Estimates for ideal, clean interfaces

ML-estimated r²SCAN+rVV10 predicts that the Pd(001)/polar orthorhombic hafnia-type HfO2(110) interface (remark: this method failed a lab check: a work of adhesion's change between two substrates) has a work of interfacial separation per unit area of 1.62 J/m².

ML-estimated r²SCAN+rVV10 predicts that a RbCl(110)/VFeSb(110) junction has an interface separation energy of 0.51 J/m².

ML-estimated r²SCAN+rVV10 gives a Ti3AlN(110)/Si2CN4(100) junction (remark: this method failed a lab check: work of separation) an interface separation energy of 2.81 J/m².

ML-estimated r²SCAN+rVV10 predicts that a Ni2B(211)/YMg(110) junction has an interface separation energy of 3.66 J/m².